Estimated by a model fitted to DFT

## HfSi2 (010) on a SrCO3 (101) substrate
surrogate r²SCAN+rVV10 results
remark: this method failed a lab check: work of separation
W_sep: 0.82 J/m²

## V3B4 (112) on a cubic SrZrO3 (100) substrate
surrogate r²SCAN+rVV10 results
remark: this method failed a lab check: work of separation
W_sep: 1.39 J/m²

## ZrTe5 (010) on a PtSn2 (111) substrate
surrogate r²SCAN+rVV10 results
W_sep: 0.35 J/m²

## Pm-3m Fe4N(100) on I4/mcm Ta2B(101)
surrogate r²SCAN+rVV10 results
W_sep: 4.99 J/m²

## In (101) on a ThOS (001) substrate
surrogate r²SCAN+rVV10 results
remark: this method failed a lab check: work of separation
W_sep: 0.53 J/m²

## FeNi3 (110) on a Nb5Ge3 (110) substrate
surrogate r²SCAN+rVV10 results
W_sep: 4.87 J/m²

## Pm-3m LiTl(100) on Fd-3m Si(100)
surrogate r²SCAN+rVV10 results
remark: this method failed a lab check: work of separation
W_sep: 1.51 J/m²

## R-3m KPrO2(10-14) on Fm-3m HfO2(110)
surrogate r²SCAN+rVV10 results
W_sep: 1.59 J/m²